# Predictions of a model fitted to DFT (not simulated directly)

[ML-r²SCAN+rVV10] Bi4ZnO9 (P2/c), (110) surface: ionization potential (IP) = 6.1 eV
[ML-r²SCAN+rVV10] trigonal C₃S₃ICl₂O₉F₉ (P3m1): estimated band gap = 2.9 eV
[ML-DFT-r2SCAN] Lu₃Ca on top of ZrO₂ (remark: a learned potential made the glass; this method failed a lab check): WF_eff = 3.6 eV
[ML-r²SCAN+rVV10] amorphous Sn82In12Mg6 oxide (remark: a learned potential made the glass): ρ = 6.5 g cm⁻³
[ML-DFT-r2SCAN] HfZrP2 (P-3m1): unscreened plasma frequency = 3.5 eV
[ML-r²SCAN+rVV10] tetragonal NH₄Ga₄Cl₅ (P4̄): ΔHf = -0.9 eV atom⁻¹
[ML-DFT-r2SCAN] rhombohedral Ni₂Pd₇Te (R3̄m): modulus of elasticity in shear = 43 GPa
[ML-DFT-r2SCAN] orthorhombic Rb₃KRe₂N₆ (Aem2): direction-averaged phonon thermal conductivity of the isotopically pure crystal at 300 K from the Boltzmann transport equation with r2SCAN = 1.0 W/(m·K)
[ML-DFT-r2SCAN] triclinic Bi₇NbO₁₆ (P1̄), temperature: 300: direction-averaged phonon thermal conductivity of the isotopically pure crystal at 300 K from the Boltzmann transport equation with r2SCAN = 1.5 W/(m·K)
[an ML model of a learned potential] glassy Si₀.₇₁Ta₀.₂₆Ti₀.₀₃OxNy (N/(N+O) = 0.11): ρ = 3.6 g cm⁻³
[ML-r²SCAN+rVV10] glassy As₄₂Ge₂₆Se₃₂ (remark: a learned potential made the glass): Young's modulus = 28 GPa
[ML-r²SCAN with HSE06 band edges] LaTe/GaAs(100) (remark: this method failed a lab check): n-type Schottky barrier height = 0.6 eV
[ML-DFT-r2SCAN] orthorhombic rhodium germanide (RhGe) (Pnma), (001)-oriented surface: E_ads(H) from r2SCAN = -0.3 eV
[ML-DFT-r2SCAN] hexagonal Ta₄GeB₂As (P6̄m2): estimated band gap = 0.0 eV
[ML-DFT-r2SCAN] Ir₃Lu on top of SiO₂ (remark: a learned potential made the glass): ideal work of separation with unrelaxed surfaces = 1.6 J/m²
[ML-r²SCAN with HSE06 band edges] monoclinic BaH₂P₂O₇ (C2/c), Na dopant on a Ba site (remark: further charges may be stable): (0/1-) thermodynamic transition level above the valence band edge = 2.1 eV
[ML-DFT-HSE06] FrBe4As3 (P4/mmm), (311) surface, from the bulk band edges: ionization potential (IP) = 4.0 eV
[ML-DFT-r2SCAN] glassy In₁₄Se₆₀Te₂₆ (remark: a learned potential made the glass): static relative permittivity εr = 23
[ML-r²SCAN+rVV10] glassy Hf₀.₆₁Si₀.₃₃Al₀.₀₆OxNy (N/(N+O) = 0.33) (remark: a learned potential made the glass): Young's modulus = 146 GPa
[ML-DFT-HSE06] tetragonal Zr₃Ge₂O₁₀ (I4₁/a): estimated band gap = 5.7 eV
[ML-DFT-r2SCAN] orthorhombic Pd₂InSn₂ (Pmmn): ΔHf = -0.4 eV atom⁻¹
[ML-DFT-r2SCAN] amorphous Mo58H42 at 2.319 g/cm³ (remark: a learned potential made the glass): static relative permittivity εr = 16
[ML-r²SCAN+rVV10] tetragonal Be₆HfPo₈ (P4̄2m), temperature: 300: direction-averaged phonon thermal conductivity of the isotopically pure crystal at 300 K from the Boltzmann transport equation with r2SCAN = 8 W/(m·K)
[ML-DFT-r2SCAN] GaCo12Si14Ge2B7 (Amm2): incompressibility = 203 GPa